ML-HSE06 gives LiReF6 (#148) an estimated minimum direct band gap of 1.77 eV.
ML-HSE06 predicts that NiFe2Cl6 (#15) has an estimated minimum direct band gap of 3.34 eV.
ML-r2SCAN+U gives TlK2CeCl6 (#2) an estimated minimum direct band gap of 2.19 eV.
ML-optB86b-vdW predicts that Ag2CO3 (#15) has an estimated minimum direct band gap of 0.96 eV.